Learned estimates of DFT results for possibly hypothetical materials

When La2Sn (P63/mmc) is calculated with ML-r²SCAN+rVV10, the shear modulus is 24.3 GPa. When amorphous Mo61Zr32Sr7 oxide is calculated with ML-r²SCAN with HSE06's shift (remark: a learned potential made the glass; this method failed a lab check), the predicted E_g (Tauc) is 4.10 eV.